ML estimates for real and hypothetical materials (not simulated directly).

At the ML-HSE06 with spin–orbit coupling level, the InₓGa₁₋ₓAs (x = 0.375)/ZnS₁₋ₓTeₓ (x = 0.5625) heterojunction, pseudomorphic on MgS₀.₆₈₇₅Se₀.₃₁₂₅(110) (remark: this method failed a lab check) shows an E_v(In₀.₃₇₅Ga₀.₆₂₅As) - E_v(ZnS₀.₄₃₇₅Te₀.₅₆₂₅) of 0.54 eV.

At the ML-HSE06 with spin–orbit coupling level, the GaSb/In₀.₉₃₇₅Al₀.₀₆₂₅As₀.₈₇₅Sb₀.₁₂₅ heterojunction, pseudomorphic on GaAs(001) (remark: this method failed a lab check) shows an E_v(GaSb) - E_v(In₀.₉₃₇₅Al₀.₀₆₂₅As₀.₈₇₅Sb₀.₁₂₅) of 0.63 eV.

According to ML-HSE06 with spin–orbit coupling, Al0.75Ga0.25As0.3125P0.6875/MgS on GaAs(001) (remark: this method failed a lab check) has an E_v(Al₀.₇₅Ga₀.₂₅As₀.₃₁₂₅P₀.₆₈₇₅) - E_v(MgS) of 2.13 eV.

At the ML-HSE06 with spin–orbit coupling level, the Hg₀.₅Zn₀.₅S₀.₆₂₅Te₀.₃₇₅/In₀.₃₁₂₅Al₀.₆₈₇₅As₀.₃₇₅Sb₀.₆₂₅ heterojunction, pseudomorphic on Si₀.₅Ge₀.₅(001) (remark: this method failed a lab check) shows an E_v(Hg₀.₅Zn₀.₅S₀.₆₂₅Te₀.₃₇₅) - E_v(In₀.₃₁₂₅Al₀.₆₈₇₅As₀.₃₇₅Sb₀.₆₂₅) of -0.70 eV.

At the ML-HSE06 with spin–orbit coupling level, the InₓGa₁₋ₓAs (x = 0.3125)/InₓAl₁₋ₓAs (x = 0.1875) heterojunction, pseudomorphic on InP(110) (remark: this method failed a lab check) shows an E_v(In₀.₃₁₂₅Ga₀.₆₈₇₅As) - E_v(In₀.₁₈₇₅Al₀.₈₁₂₅As) of 0.40 eV.

At the ML-HSE06 with spin–orbit coupling level, the InₓAl₁₋ₓSb (x = 0.375)/Al₀.₉₃₇₅Ga₀.₀₆₂₅As₀.₆₂₅P₀.₃₇₅ heterojunction, pseudomorphic on In₀.₅Ga₀.₅As(001) (remark: this method failed a lab check) shows an E_v(In₀.₃₇₅Al₀.₆₂₅Sb) - E_v(Al₀.₉₃₇₅Ga₀.₀₆₂₅As₀.₆₂₅P₀.₃₇₅) of 1.19 eV.

At the ML-HSE06 with spin–orbit coupling level, the In₀.₄₃₇₅Ga₀.₅₆₂₅As₀.₂₅Sb₀.₇₅/InₓAl₁₋ₓSb (x = 0.0625) heterojunction, pseudomorphic on In₀.₆₈₇₅Ga₀.₃₁₂₅As(001) (remark: this method failed a lab check) shows an E_v(In₀.₄₃₇₅Ga₀.₅₆₂₅As₀.₂₅Sb₀.₇₅) - E_v(In₀.₀₆₂₅Al₀.₉₃₇₅Sb) of 0.33 eV.

According to ML-HSE06 with spin–orbit coupling, the GaP/GaAs₁₋ₓPₓ (x = 0.5) heterojunction, pseudomorphic on GaAs(001) (remark: this method failed a lab check) has an E_v(GaP) - E_v(GaAs₀.₅P₀.₅) of -0.13 eV.